Machine-learning estimates, not calculations

wurtzite BeO, Ru on interstitial sites, q = 0 | ML-estimated HSE06 | migration barrier: 1.07 eV
Cu2O, Hf interstitial carrying total charge +4, cuprite | surrogate HSE06 | migration barrier: 1.16 eV
GaAs, interstitial Pd with charge 0, zinc-blende | estimated r2SCAN | migration energy: 0.33 eV
β-Si₃N₄, vanadium hopping between interstitial positions, 1+ charge state | estimated r²SCAN | migration barrier: 0.56 eV
BAs, Ta_i in charge state +4, zinc-blende | ML-estimated HSE06 | migration barrier: 2.74 eV
GeO2, C(i) with charge +2, α-quartz | estimated r2SCAN | hopping barrier for long-range diffusion: 1.32 eV
CdTe in F-43m, interstitial C diffusion, zinc-blende, charge -1 | ML-predicted HSE06 | diffusion barrier: 0.86 eV
zinc-blende AlAs, +2 state of Be_int | surrogate r2SCAN | hopping barrier for long-range diffusion: 0.49 eV
germanium, -1 state of Au_i | surrogate r2SCAN | migration barrier: 0.57 eV
bixbyite In2O3, interstitial H atom in the +1 charge state | ML-predicted r2SCAN | rate-limiting migration barrier: 0.93 eV
SrTiO3, Zr_int, q = +2, tetragonal | estimated r2SCAN | kinetic barrier to long-range diffusion: 1.77 eV
HfO2, As substituting O and migrating via a O vacancy carrying total charge -1, monoclinic | ML-HSE06 | migration barrier: 3.37 eV
Si in Fd-3m, Sn on Si moving with a neighbouring V_Si in charge state -2, diamond-cubic | surrogate r2SCAN | migration barrier: 1.54 eV
YAG (Y₃Al₅O₁₂) in Ia3̄d, vanadium hopping between interstitial positions, garnet, neutral charge state | estimated r²SCAN | migration barrier: 0.81 eV
ZrO2, mobile interstitial B [-1], monoclinic | estimated r2SCAN | energy barrier for diffusion (excluding formation): 1.67 eV
SiC in P63mc, vacancy-assisted N on C sites (with V_C) in charge state 0, 4H | surrogate r2SCAN | energy barrier for diffusion (excluding formation): 3.75 eV